Please note that all values here are machine-learned estimates of the indicated method's results, not actual calculations or measurements. Some random noise has been added.

The best-site segregation energy for an interstitial Ru atom at the Cr/Si(001) interface (remark: an idealized interface), according to ML-r2SCAN, is -2.3 eV.
The ML-r2SCAN prediction for the bulk-to-interface segregation energy of interstitial N at the plane of contact between amorphous SiO1.22N0.52 and Si(001) (remark: an idealized interface; a learned potential made the glass) is -0.58 eV.
Going by ML-r2SCAN, the bulk-to-interface segregation energy for a substitutional Be atom at the Si(001) face beneath a layer of Cr (remark: an idealized interface) should be -2.4 eV.
For the C-on-Si substitution located at the Si(001)/amorphous Ga0.9Al0.1O1.5 boundary (remark: an idealized interface; a learned potential made the glass), ML-r2SCAN gives the segregation energy (best interface site versus semiconductor bulk, negative values favour pile-up) as about -0.9 eV.
For reference, the ML-r2SCAN energy of segregation (dopant at the optimal interface site minus dopant in the semiconductor) for interstitial Cr placed at the Na-on-Si(110) interface (remark: an idealized interface) is -1.4 eV.
For the segregation energy (dopant energy at the best interface site minus that inside the semiconductor) for the Nb_i defect at the junction of HfSi and Ge(110) (remark: an idealized interface), the ML-r2SCAN value is -3.7 eV.
Our ML-r2SCAN estimate of the bulk-to-interface transfer energy (dopant energy at the best interface site minus that in the semiconductor) for a substitutional S atom at the interface that Si(111) forms with Mo (bcc) (remark: an idealized interface) is -2.16 eV.
Based on ML-r2SCAN, the bulk-to-interface transfer energy (dopant energy at the best interface site minus that in the semiconductor) for the S_i defect at the interface between amorphous Hf0.6Mg0.4O1.6 and Si(001) (remark: an idealized interface; a learned potential made the glass) is estimated at -2.0 eV.
When the Ti interstitial located at the SiGe(001)/NbSi2 (CrSi2 type) boundary (remark: an idealized interface) is treated with ML-r2SCAN, the segregation energy is -2.32 eV.
The ML-r2SCAN result for the segregation energy (dopant energy at the best interface site minus that inside the semiconductor) of the vanadium interstitial at the Si(111) face beneath a layer of Ni3Sn4 (remark: an idealized interface) is -1.82 eV.
For interstitial C at the Si(110) face beneath a layer of Re (remark: an idealized interface), the bulk-to-interface segregation energy at the ML-r2SCAN level of theory is about -1.95 eV.
